Machine-learning estimates, not calculations

{"formula": "monoclinic ZrO2", "case": "complex of Be on the Zr site and Nb replacing a Zr atom", "xc": "estimated HSE06", "remark": "shallow levels aren't counted", "position of the +1/-1 level above the VBM [eV]": 1.23}
{"formula": "zinc-blende ZnTe", "case": "Nb_Zn bound to a nearest-neighbour Zn vacancy in the +1 charge state", "xc": "ML-predicted r2SCAN", "rate-limiting migration barrier [eV]": 1.6}
{"formula": "β-Ga2O3", "case": "interstitial F next to interstitial Mn", "xc": "surrogate HSE06", "complex binding energy, F_i(0) + Mn_i(+3) → F_i–Mn_i(+3) [eV]": 0.25}
{"formula": "YF3", "case": "interstitial Sn, q = +4, orthorhombic", "xc": "estimated r2SCAN", "diffusion barrier [eV]": 2.09}
{"formula": "sinoite (disilicon dinitride oxide)", "case": "P replacing O paired with vanadium at an interstitial site", "xc": "ML-estimated HSE06 hybrid DFT", "remark": "shallow levels aren't counted", "(1+/0) level relative to the valence band maximum [eV]": 3.2}
{"formula": "wurtzite GaN", "case": "C on N's site next to interstitial O", "xc": "ML-estimated HSE06", "Fermi-level-dependent binding energy at the conduction band's bottom [eV]": -0.65}
{"formula": "HfSiO4", "sg": "I41/amd", "case": "S substituting for O next to one Be atom in place of a host Si atom", "xc": "ML-predicted HSE06", "remark": "shallow levels aren't counted", "transition level above valence band (+4/+2) [eV]": 1.19}
{"formula": "zinc-blende GaAs", "sg": "F-43m", "case": "phosphorus substituting for gallium beside a Be_Ga substitution", "xc": "estimated HSE06", "equilibrium binding energy at the conduction band's bottom [eV]": 0.1}
{"formula": "cubic Sc2O3", "sg": "Ia-3", "case": "Sr on Sc's site next to Ta on Sc's site", "xc": "ML-estimated HSE06", "binding energy with the Fermi level at the conduction band's bottom [eV]": -0.2}
{"formula": "zinc-blende BAs", "case": "substitutional arsenic on the boron sublattice next to a Lu_B substitution", "xc": "ML-estimated HSE06", "remark": "shallow levels aren't counted", "transition level above valence band (+1/0) [eV]": 1.23}
{"formula": "beta-Si3N4", "sg": "P63/m", "case": "Ba-on-Si substitution directly beside a single P atom replacing Si", "xc": "ML-estimated HSE06", "binding energy (positive if they attract) (Ba_Si(+1) + P_Si(+1) → Ba_Si–P_Si(+2)) [eV]": 0.49}
{"formula": "2H-WSe2", "sg": "P63/mmc", "case": "La substituting for W directly beside the V_Se defect", "xc": "ML-estimated HSE06", "remark": "shallow levels aren't counted", "ε(0/-1) above the valence band maximum [eV]": 0.72}
{"formula": "C", "sg": "Fd-3m", "case": "vacancy-mediated antimony diffusion, diamond-cubic, on C's site, paired with a vacancy of C, charge +1", "xc": "ML-estimated r2SCAN", "migration barrier [eV]": 10.56}
{"formula": "α-Al2O3", "sg": "R-3c", "case": "Be on Al's site next to Li on Al's site", "xc": "ML-predicted HSE06", "equilibrium binding energy at the conduction band's bottom [eV]": -0.94}
{"formula": "molybdenite (MoS2)", "sg": "P63/mmc", "case": "iron in place of one molybdenum atom next to a Ni_i interstitial", "xc": "ML-estimated HSE06", "energy lowering upon pairing, Fe_Mo(0) + Ni_i(+1) → Fe_Mo–Ni_i(+1) [eV]": 0.06}
{"formula": "alpha-quartz SiO2", "sg": "P3221", "case": "As_Si-Na_i pair", "xc": "surrogate HSE06", "binding energy associated with As_Si(-1) + Na_i(+1) → As_Si–Na_i(0) [eV]": 1.65}